Estimates for ideal, clean interfaces

With surrogate r2SCAN+rVV10, we obtain for cubic Co2MnGe(111) on trigonal MgCl2(0001) (remark: this method failed a lab check: work of separation) a work of separation of 0.35 J/m².

Calculations on cubic Pd(100) on cubic YPt3(110) with surrogate r2SCAN+rVV10 yield a work of separation of 3.94 J/m².

With surrogate r2SCAN+rVV10, we obtain for hexagonal MgB2(0001) on cubic Ac(111) a work of separation of 3.69 J/m².

With surrogate r2SCAN+rVV10, we obtain for Fm-3m KI(110) on P21 HfZrO4(001) [ferroelectric hafnia (100)] a work of separation of 0.4 J/m².

With surrogate r2SCAN+rVV10, we obtain for hexagonal BaAgP(10-10) on orthorhombic PtO2(110) a work of separation of 2.25 J/m².

With surrogate r2SCAN+rVV10, we obtain for cubic Ta(110) on monoclinic Y2Si2O7(110) (remark: this method failed a lab check: work of separation) a work of separation of 1.58 J/m².

With surrogate r2SCAN+rVV10, we obtain for Fm-3m PaN(111) on Fm-3m PtIn2(111) a work of separation of 2.54 J/m².

Calculations on cubic ScNiSb(100) on tetragonal AgAlSe2(101) with surrogate r2SCAN+rVV10 yield a work of separation of 1.19 J/m².

With surrogate r2SCAN+rVV10, we obtain for tetragonal HfO2(100) on rhombohedral ZnTiO3(10-14) a work of separation of 2.06 J/m².

With surrogate r2SCAN+rVV10, we obtain for P6/mmm NbAu2(10-10) on Fd-3m SrPd2(110) a work of separation of 3.26 J/m².

Calculations on tetragonal FeNi(001) on hexagonal Ti5Si3(0001) with surrogate r2SCAN+rVV10 yield a work of separation of 3.92 J/m².

With surrogate r2SCAN+rVV10, we obtain for hexagonal Tb(10-10) on cubic TmMg(110) a work of separation of 1.97 J/m².